Neural-network predictions.

We ran ML-HSE06 on orthorhombic Tl2FrF7 (Cmmm) and found that its estimated band gap with spin-orbit coupling is 3.65 eV.
When RhPtAs6 (C2/m) is calculated with ML-r2SCAN, the estimated band gap with spin-orbit coupling is 0.00 eV.
We ran ML-HSE06 on hexagonal CsLiN2H4 (P6222) and found that its estimated band gap with spin-orbit coupling is 3.68 eV.
When H9C8NO2 (P3m1) is calculated with ML-HSE06, the estimated band gap with spin-orbit coupling is 4.31 eV.
We ran ML-r2SCAN on rhombohedral CuPdLaSi2 (R3m) and found that its estimated band gap with spin-orbit coupling is 0.00 eV.
We ran ML-r2SCAN+rVV10 on Cs2PbICl6 (I4/mmm) and found that its estimated band gap with spin-orbit coupling is 0.48 eV.
When hexagonal GaNiCe (P-62m) is calculated with ML-r2SCAN, the estimated band gap with spin-orbit coupling is 0.00 eV.
When monoclinic SnAg3La2Se6 (C2/m) is calculated with ML-r2SCAN+rVV10, the estimated band gap with spin-orbit coupling is 0.00 eV.
When tetragonal Ti3HfPb4O12 (I4mm) is calculated with ML-HSE06, the estimated band gap with spin-orbit coupling is 3.15 eV.
We ran ML-HSE06+D3 on tetragonal InNaO2 (I41/amd) and found that its estimated band gap with spin-orbit coupling is 3.26 eV.
When triclinic CrNbCa2O6 (P-1) is calculated with ML-r2SCAN+U, the estimated band gap with spin-orbit coupling is 2.27 eV.
We ran ML-HSE06 on orthorhombic Mn2Mg3CaBr12 (I212121) and found that its estimated band gap with spin-orbit coupling is 4.76 eV.
When AgIn5 (C2/m) is calculated with ML-r2SCAN, the estimated band gap with spin-orbit coupling is 0.00 eV.
We ran ML-r2SCAN on Ba3Mg4Pd4 (Immm) and found that its estimated band gap with spin-orbit coupling is 0.00 eV.
When rhombohedral NiSn3Y8Te4 (R-3m) is calculated with ML-r2SCAN+rVV10, the estimated band gap with spin-orbit coupling is 0.00 eV.
When orthorhombic HfAg2BaS4 (I222) is calculated with ML-HSE06+D3, the estimated band gap with spin-orbit coupling is 1.82 eV.
When orthorhombic Cu5Ca2As3 (Ibam) is calculated with ML-r2SCAN, the estimated band gap with spin-orbit coupling is 0.00 eV.
When AuAsSc (P21/c) is calculated with ML-r2SCAN+rVV10, the estimated band gap with spin-orbit coupling is 0.01 eV.
When rhombohedral Pd4MoZn2Al2Sr (R-3m) is calculated with ML-r2SCAN, the estimated band gap with spin-orbit coupling is 0.00 eV.
We ran ML-r2SCAN on monoclinic Zn7Ag3 (C2/m) and found that its estimated band gap with spin-orbit coupling is 0.00 eV.
We ran ML-r2SCAN+rVV10 on tetragonal TaGaO2F4 (P-421m) and found that its estimated band gap with spin-orbit coupling is 4.47 eV.
When orthorhombic Zn2BeTe3 (Imm2) is calculated with ML-HSE06, the estimated band gap with spin-orbit coupling is 2.35 eV.
When monoclinic Ti3Na2O7 (P21/m) is calculated with ML-HSE06, the estimated band gap with spin-orbit coupling is 4.70 eV.
We ran ML-r2SCAN on tetragonal La32YbGe7Bi16 (I-4) and found that its estimated band gap with spin-orbit coupling is 0.00 eV.
We ran ML-r2SCAN on trigonal RhIrCoNb4La4 (P3m1) and found that its estimated band gap with spin-orbit coupling is 0.00 eV.
We ran ML-HSE06 on rhombohedral Cu3Na2CsP2 (R-3m) and found that its estimated band gap with spin-orbit coupling is 1.07 eV.
When orthorhombic Fe10PdCa2 (Pbam) is calculated with ML-r2SCAN, the estimated band gap with spin-orbit coupling is 0.00 eV.
When monoclinic HgAgCs3F9 (P21/c) is calculated with ML-r2SCAN, the estimated band gap with spin-orbit coupling is 0.49 eV.
We ran ML-r2SCAN on tetragonal Ga3AuSr (I4mm) and found that its estimated band gap with spin-orbit coupling is 0.00 eV.
We ran ML-r2SCAN on hexagonal Sb5Bi3S (P63/mcm) and found that its estimated band gap with spin-orbit coupling is 0.00 eV.
When monoclinic Ca4GePS2 (P2/m) is calculated with ML-r2SCAN+rVV10, the estimated band gap with spin-orbit coupling is 0.00 eV.
When tetragonal Sn2Pd4Sr (I4/mcm) is calculated with ML-r2SCAN, the estimated band gap with spin-orbit coupling is 0.00 eV.